Q: What does ML-r2SCAN+rVV10 with HSE06 band edges give for the K self-interstitial (K(i)) in LiKS (space group Pnma, No. 62) (remark: further charges may be stable)?
A: The (0/+1) defect level above the top of the valence band is 3.99 eV.

Q: What does ML-r2SCAN meta-GGA give for Bi2CdHgLi2 (space group P21/m, No. 11)?
A: The ΔH_f is -0.27 eV/atom.

Task: estimate the ML-r2SCAN with HSE06 band edges result for In on Zn's site in ZnO (space group F-43m) (remark: further charges may be stable).
Answer: (0/+1) defect level above the top of the valence band 2.35 eV

Q: What does ML-r2SCAN+rVV10 with HSE06 band edges give for the Os(0001)/CaSnO3(001) (orthorhombic perovskite type) interface?
A: The Φ_Bn is 0.88 eV.

Q: What does ML-r2SCAN meta-GGA give for the (10-12) surface of GaV2B (space group P63/mmc, No. 194)?
A: The surface energy is 2.59 J m⁻².

Task: estimate the ML-PBEsol + spin-orbit coupling result for InZnAg2 (space group Fm-3m, No. 225).
Answer: electron-phonon resistivity at 300 K 8.2 μΩ-cm

Task: estimate the ML-r2SCAN meta-GGA result for Ag2GeCoS4 (space group I-4, No. 82).
Answer: ε_∞ 7.52

Q: What does ML-r2SCAN+rVV10 with HSE06 band edges give for the Sc(0001)/Al2O3(01−12) (corundum structure) interface?
A: The Φ_Bn is 3.03 eV.

Task: estimate the ML-r2SCAN meta-GGA result for Be10RhCa2 (space group Pbam, No. 55).
Answer: ΔH_f -0.10 eV/atom

Task: estimate the ML-r2SCAN+rVV10 result for non-crystalline GaSnZnInOx (Ga:Sn:Zn:In = 41:27:25:7) (remark: a learned potential made the glass).
Answer: ΔE_form -1.82 eV/atom

Q: What does ML-r2SCAN meta-GGA give for the (01-12) surface of AlVO4 (aluminum orthovanadate) (space group P3121, No. 152)?
A: The surface energy is 0.83 J m⁻².

Task: estimate the ML-r2SCAN+rVV10 with HSE06 band edges result for the Immm Nb3B4(001)/C2/m Ga2O3(100) contact (remark: this method failed a lab check).
Answer: Φ_Bn 0.01 eV

Q: What does ML-r2SCAN meta-GGA give for titanium containing dissolved indium at 650 kelvin?
A: The grain boundary segregation free energy is -0.23 eV.

Task: estimate the ML-HSE06 hybrid DFT result for O replacing As (OAs) in ordered InAs0.75P0.25 (space group Pmm2, No. 25) (remark: further charges may be stable).
Answer: (0/+1) defect level above the top of the valence band 0.64 eV

Task: estimate the ML-r2SCAN with HSE06 band edges result for a H interstitial defect (H(i)) in Zr2HfCa3N6 (space group C2/m, No. 12) (remark: further charges may be stable).
Answer: (0/+1) defect level above the top of the valence band 1.39 eV

Q: What does ML-r2SCAN meta-GGA give for the (0001) surface of PrScN2 (space group R-3m)?
A: The E_vac − E_F is 2.10 eV.

Q: What does an ML model of a dielectric-dependent hybrid + spin-orbit coupling give for β-Al0.5In0.5GaO3/β-Ga2O3 on β-In0.25Ga1.75O3(010) (remark: this method failed a lab check)?
A: The CBO (β-Ga2O3 − β-Al0.5In0.5GaO3) is 0.02 eV.

Q: What does ML-r2SCAN with HSE06 band edges give for a Te vacancy defect (VTe) in ordered MgTe0.2S0.8 (space group I4/mmm, No. 139) (in the growth that favours it most) (remark: further charges may be stable)?
A: The formation energy with the Fermi level at midgap is 0.07 eV.

Task: estimate the ML-r2SCAN+rVV10 result for I4/mmm SrGa4(103) deposited on Pm-3m Ti3InN(100) (remark: this method failed a lab check).
Answer: work per unit area to separate the interface into two free surfaces 2.24 J m⁻²

Q: What does ML-r2SCAN+rVV10 give for Pm-3m LaPd3(111) deposited on Fm-3m LiBr(110) (remark: this method failed a lab check)?
A: The work per unit area to separate the interface into two free surfaces is 0.71 J m⁻².

Task: estimate the ML-r2SCAN, quasi-harmonic to first order result for Ti4WPt2B4 (space group Fmmm, No. 69).
Answer: average linear CTE at 300 K (r2SCAN) 6.9 ×10⁻⁶ K⁻¹

Task: estimate the ML-HSEsol result for KAg2NbSe4 (space group Ama2).
Answer: predicted electronic band gap 2.19 eV

Q: What does ML-r2SCAN+rVV10 give for non-crystalline SnGeAlOx (Sn:Ge:Al = 71:15:14) (remark: a learned potential made the glass)?
A: The density (d) is 5.94 g/cm3.

Q: What does ML-HSE06 with spin-orbit coupling give for Sc2Pd3S6 (space group Im-3m, No. 229)?
A: The predicted electronic band gap is 1.56 eV.